ML estimates for possibly hypothetical materials (not simulated directly):

Compound	Space group	Theory	ΔHf [eV per atom]
Y4InGa15Ni6	Cmmm	ML-r2SCAN meta-GGA	-0.55
monoclinic K2H2Se	C2/c	ML-r2SCAN meta-GGA	-0.84
rhombohedral LuIrAl4GeSi	R3m	ML-DFT (PBEsol)	-0.54
orthorhombic Cr2AgSbSe4	Pnma	ML-r2SCAN meta-GGA	-0.53